Surrogate-model predictions for real and hypothetical materials (not calculations)

| formula | space group | case | functional | remark | result |
|---|---|---|---|---|---|
| Sc$_{6}$Pd$_{5}$Al | Cmmm | - | ML-r2SCAN | - | cohesive energy 4.86 eV/atom |
| Rb$_{4}$V$_{2}$O$_{7}$ | P$\bar{3}$m1 | - | ML-r2SCAN | - | electronic polarisability 23.1 Å³ per formula unit |
| Al$_{3}$Zn$_{3}$O | Fd$\bar{3}$m | - | ML-r2SCAN | - | universal anisotropy index 0.118 |
| Ba2Mg2MnNi2F19 | P21/c | - | ML-r2SCAN+U | - | distance to the next valence band of its spin 0.002 eV |
| Sc2TiO5 | P21/c | - | ML-DD-r2SCANH | - | excess of the least direct gap over the band gap by DD-r2SCANH 0.035 eV |
| amorphous Si82B18 oxynitride with 20% N | - | - | ML-r2SCAN+rVV10 | a learned potential made the glass | mean coordination of the cations 3.78 |
| NaBrO2 | P42/ncm | - | ML-r2SCAN+rVV10 | - | volume 16.0 Å³ per atom |
| strontium aluminate | P2$_{1}$/c | - | ML-r2SCAN | - | magnetic moment 0.000 μB per atom |
| Pb$_{3}$Ti$_{2}$O$_{7}$ | Cmc2$_{1}$ | temp. 300 K | ML-r2SCAN | - | median lifetime (heat carriers) 3.44 ps |
| V$_{4}$In$_{2}$Co$_{3}$Pd$_{3}$ | C2 | - | ML-r2SCAN | - | resistivity times mean free path along best axis 22.1 ×10⁻¹⁶ Ω m² |
| Sr$_{2}$SiPdO$_{6}$ | P3 | - | ML-r2SCAN | - | highest longitudinal phonon frequency at gamma 919 cm-1 |
| La$_{4}$Zn$_{5}$P | P$\bar{1}$ | - | ML-r2SCAN | - | lowest plasmon 12.2 eV |
| MoMn$_{2}$Rh | P4/nmm | - | ML-r2SCAN | - | lead of parallel spins over the best other order -128 meV per magnetic atom |
| Ag$_{2}$CdGeS$_{4}$ | Pc | - | ML-r2SCAN | - | largest thickness coupling k2 2.03 % |
| Sr$_{2}$RhSe$_{3}$F | Pc | - | ML-r2SCAN | - | electron mass (along c) 1.07 m_e |
| In$_{0.625}$Ga$_{0.375}$As$_{0.5625}$Sb$_{0.4375}$–In$_{0.125}$Al$_{0.4375}$Ga$_{0.4375}$Sb heterointerface (substrate: InAs(110)) | - | - | ML-HSE06 + spin-orbit coupling | - | predicted second layer's gap 0.99 eV |